Machine-learning estimates, not calculations

P6/mmm TiB2(10-12) on Cmcm FeAl6(100) by ML-estimated r2SCAN+rVV10 → work of separation 3.35 J m-2
cubic Au (111) on a cubic Li2S (110) substrate by ML-estimated r2SCAN+rVV10 (remark: this method failed a lab check: work of separation) → work of separation 0.78 J m-2
cubic AlAs (110) on an orthorhombic Ca3GeO (121) substrate by ML-estimated r2SCAN+rVV10 → work of separation 0.99 J m-2
I4/mmm OsAl2(001) on P4/nmm TmOI(001) by ML-estimated r2SCAN+rVV10 → work of separation 0.48 J m-2
Pm-3m TiRe(111) on Pm-3m TbMg(110) by ML-estimated r2SCAN+rVV10 → work of separation 3.09 J m-2
monoclinic Ta2Se3 (10-1) on a trigonal Ti3O (10-10) substrate by ML-estimated r2SCAN+rVV10 → work of separation 1.85 J m-2
Im-3m Mo(111) on R-3m BaTiF6(10-10) by ML-estimated r2SCAN+rVV10 (remark: this method failed a lab check: work of separation) → work of separation 0.74 J m-2
monoclinic MoO2 (100) on a cubic Mo (110) substrate by ML-estimated r2SCAN+rVV10 → work of separation 2.62 J m-2